Formula	Theory	Remark	Work of separation [J m⁻²]
trigonal HfSe2(0001) covered by orthorhombic InBr(010)	ML-r²SCAN+rVV10	this method failed a lab check	0.29
cubic SiC2N4(100) covered by orthorhombic Na2PtO2(001)	ML-r²SCAN+rVV10	this method failed a lab check	0.85
trigonal BeF2(10-11) covered by orthorhombic CuTe(001)	ML-r²SCAN+rVV10	this method failed a lab check	0.15
rhombohedral MgTiO3(10-14) covered by hexagonal Ti3SiC2(0001)	ML-r²SCAN+rVV10	this method failed a lab check	2.65
rhombohedral CdCl2(0001) covered by tetragonal IrO2(110)	ML-r²SCAN+rVV10	this method failed a lab check	0.31
hexagonal Nb2AlC(0001) covered by cubic LuIr2(111), coincidence cell 2	ML-r²SCAN+rVV10	this method failed a lab check	5.49
tetragonal SrCu2O2(100) covered by hexagonal Ti(0001)	ML-r²SCAN+rVV10	this method failed a lab check	3.08
hexagonal Ti5Si3(10-10) covered by orthorhombic LaCrO3(001)	ML-r²SCAN+rVV10	this method failed a lab check	3.47
I4/mcm TlInTe2(100) on F-43m CdTe(100)	ML-r²SCAN+rVV10	this method failed a lab check	0.41
orthorhombic Ba3P4(010) covered by trigonal SnS2(0001)	ML-r²SCAN+rVV10	this method failed a lab check	0.63
P-3m1 CaMg2Sb2(0001) on Fm-3m TbN(100)	ML-r²SCAN+rVV10	this method failed a lab check	0.98
I-42d CdSnP2(100) on Pnma SrZrO3(010)	ML-r²SCAN+rVV10	this method failed a lab check	0.75